# Learned estimates of DFT results for known or invented materials (not first-principles results)

Within ML-r²SCAN, Co2HfIn in I4/mmm is found to have an incompressibility of 149 GPa.

Within ML-r²SCAN, the (-111) surface of NiTi2Si14S31 in No. 1 is found to have a r2SCAN-calculated hydrogen adsorption energy ΔE_H of -0.23 eV.

Vacancy-mediated O self-diffusion in Al2VO4 in No. 63 (ion charge: -2, path: the easiest) was studied in ML-r2SCAN on a learned potential's paths, where its migration energy barrier equals 1.58 eV.

Th migration by the vacancy mechanism in AlThSbO6 in P312 (charge: 3, path: the easiest) was studied in ML-HSE06 on a learned potential's paths, where its migration energy barrier equals 3.16 eV.

a L12-ordered CuAu3 (110)/γ-Sr2GeSe4 (010) stack, fit 2 was studied in ML-r2SCAN+rVV10 with HSE06 band edges (remark: this method failed a lab check), where its n-type SBH equals 0.96 eV.

Within ML-r²SCAN, the (001) surface of SrIrAg4 in No. 51 is found to have an E_surf of 0.84 J/m2.

CaPd2Au in No. 166 was studied in ML-r²SCAN, where its estimated bandgap energy equals 0.00 eV.

A vacancy on the Ca sublattice in Ca2Sr3As4 in No. 14 (in the growth that favours it most) was studied in ML-r2SCAN+rVV10 with HSE06 band edges (remark: further charges may be stable), where its midgap formation energy equals 1.38 eV.